{"formula": "Mn3V2As3", "sg": "Fmmm, orthorhombic", "case": "(011)-oriented surface", "xc": "ML-r2SCAN meta-GGA", "E_vac − E_F [eV]": 4.3}
{"formula": "crystalline W3Hf on amorphous Al2O3 with 4.5 O/nm² between them", "xc": "ML-r2SCAN meta-GGA", "remark": "a learned potential made the glass; this method failed a lab check", "Φ_m,eff [eV]": 4.2}
{"formula": "Al4As2S3", "sg": "P-3m1, trigonal", "case": "(0001)-oriented surface, from the bulk band edges", "xc": "ML-r2SCAN+rVV10", "IP [eV]": 5.9}
{"formula": "Tm2Be2O5/4H-SiC insulator-semiconductor interface", "xc": "ML-r2SCAN with hybrid band edges", "remark": "a learned potential made the glass; this method failed a lab check; 4f levels left out", "conduction band discontinuity ΔE_c (positive if higher in Tm2Be2O5) [eV]": 0.8}